# Output of a DFT surrogate for possibly hypothetical materials (not first-principles results)

Compound	Space group	Theory	me* [m0]
Ca1 Cd2 O3	Cmcm	ML-DFT-r2SCAN	0.28
Cr2 Mg1 O6 Sn1	R3	ML-r2SCAN+U	1.85
Bi2 Rb3 S6 Y1	C2/m	ML-r2SCAN+rVV10	0.54
K2 Li2 Se4 Th1	C2/m	ML-r2SCAN+rVV10	0.87
Ca2 F30 Ge3 Rb2 Sr6	P4̄m2	ML-DFT-r2SCAN	0.68
Ge1 O6 Sn2	P4₂/mnm	ML-DFT-r2SCAN	0.228
K1 Mo1 Na1 Se4	P2₁/m	ML-r2SCAN+rVV10	1.15
Ca3 O7 Ti2	I4/mmm	ML-HSE06 with spin-orbit coupling where it matters, over all directions	0.62
Ca1 Co1 Mn3 O8	R3̄m	ML-r2SCAN+U	1.75
Mn3Cr(VO4)6	R3	ML-r2SCAN+U	9.0
Ba6 Cs2 O23 Ra1 Ta6	P1	ML-DFT-r2SCAN	0.84
Cl2 F2 Li2 Zn1	I4/mmm	ML-DFT-r2SCAN	0.53
Fe2 Nb4 O13	P2₁/c	ML-r2SCAN+U	14.2
Nb3 O26 Sb1 Ti8	P2/m	ML-r2SCAN+U	1.20
Cu1 K2 O12 P4	Cc	ML-r2SCAN+U	32
C₆H₆LiNO₄	P2₁/c	ML-r2SCAN+rVV10	5.9